Machine-learning estimates for materials that may not exist.

Formula  Symmetry  Case  Functional  Ionization potential [eV]
Be4NbO5S5VZn(1 0 -2) slab  Pm  from the bulk band edges  ML-HSE06  6.75
AsCrO4Cl  C2/m  (001) surface, from the bulk band edges  ML-r2SCAN  8.05
CsSnBi  Cmc21  (110) surface, from the bulk band edges  ML-r2SCAN  2.92
AsBaKO4(0 0 1) slab  Pnma  from the bulk band edges  ML-r2SCAN  5.09
tin(IV) oxide (SnO2)  P-3m1  (0001) facet, from the bulk band edges  ML-r2SCAN+rVV10  8.85
Al2BaO7Sb2(10-14) slab  R32  from the bulk band edges  ML-HSE06  6.67
Ca2MnO6Sb(1 0 -1) slab  C2/m  from the bulk band edges  ML-r2SCAN+U  5.01
TaO(AsO4)  P4/n  (101) surface, from the bulk band edges  ML-r2SCAN  9.10
CdB9O  R-3m  (01-12) surface, from the bulk band edges  ML-r2SCAN  5.31
strontium gallate (SrGa2O4)  Pbcn  (0 1 0) facet, from the bulk band edges  ML-r2SCAN  5.93
BaO7Se2(0 1 -1) slab  P-1  from the bulk band edges  ML-r2SCAN  8.36
Cd2HgO3(10-14) slab  R-3m  from the bulk band edges  ML-r2SCAN  5.34
Al3As6KNa2S15(0 1 0) slab  P1  from the bulk band edges  ML-HSE06  6.11
HfO5Y2(0 0 1) slab  C2/c  from the bulk band edges  ML-HSE06  6.22
AlF5Mn(0 0 1) slab  Immm  from the bulk band edges  ML-HSE06  8.55
CuOTl(1 0 0) slab  P4_1  from the bulk band edges  ML-r2SCAN+U  4.26